Estimates from a network trained on simulations for real and hypothetical materials:

[ML-r2SCAN with hybrid band edges] amorphous Ga0.6Ti0.4O1.4 on Si (remark: a learned potential made the glass; this method failed a lab check): conduction band offset (Ga0.6Ti0.4O1.4 relative to Si) = 0.34 eV
[ML-r2SCAN with hybrid band edges] GaN with an a-La0.9Tm0.1O1.5 overlayer (remark: a learned potential made the glass; this method failed a lab check; 4f levels left out): conduction band offset (La0.9Tm0.1O1.5 relative to GaN) = 1.66 eV
[ML-r2SCAN with hybrid band edges] amorphous Al0.8La0.2O1.5 on InAlAs2 (remark: a learned potential made the glass; this method failed a lab check): conduction band offset (Al0.8La0.2O1.5 relative to InAlAs2) = 2.06 eV
[ML-r2SCAN with hybrid band edges] GaN with an a-Tm0.6Ta0.4O1.9 overlayer (remark: a learned potential made the glass; this method failed a lab check; 4f levels left out): conduction band offset (Tm0.6Ta0.4O1.9 relative to GaN) = 1.64 eV
[ML-r2SCAN with hybrid band edges] 4H-SiC with an a-Si0.8Zn0.2O1.8 overlayer (remark: a learned potential made the glass; this method failed a lab check): conduction band offset (Si0.8Zn0.2O1.8 relative to 4H-SiC) = 1.86 eV
[ML-r2SCAN with hybrid band edges] GaN with an a-Al0.9Nb0.1O1.6 overlayer (remark: a learned potential made the glass; this method failed a lab check): conduction band offset (Al0.9Nb0.1O1.6 relative to GaN) = 2.26 eV
[ML-r2SCAN with hybrid band edges] SiGe3 with an a-Al0.7Sr0.3O1.35 overlayer (remark: a learned potential made the glass; this method failed a lab check): conduction band offset (Al0.7Sr0.3O1.35 relative to SiGe3) = 2.41 eV
[ML-r2SCAN with hybrid band edges] amorphous Sn0.7Ti0.3O1.71N0.19 on GaN (remark: a learned potential made the glass; this method failed a lab check): conduction band offset (Sn0.7Ti0.3O1.71N0.19 relative to GaN) = -0.25 eV